Surrogate-model predictions

[estimated HSE06 hybrid DFT] ceria (CeO2), Mo–Cr complex (Mo_Ce–Cr_i) (remark: shallow levels aren't counted): (-/0) CTL below the CBM = 0.38 eV
[ML-predicted HSE06 hybrid DFT] w-AlN, As–Ga complex (AsN–GaAl) (remark: shallow levels aren't counted): (0/+) CTL below the CBM = 4.3 eV
[ML-predicted HSE06 hybrid DFT] wurtzite GaN (P63mc), F–Cr complex (F_N–Cr_i) (remark: shallow levels aren't counted): (4+/5+) CTL below the CBM = 3.19 eV
[surrogate HSE06 hybrid DFT] sapphire (Al2O3), C–Li complex (CO–LiAl) (remark: shallow levels aren't counted): (0/+) CTL below the CBM = 4.84 eV